Estimates for ideal, clean interfaces

Formula; Functional; Work of separation [J/m²]
orthorhombic CoB(110)/cubic LaS(100) interface; ML-predicted r2SCAN+rVV10; 2.5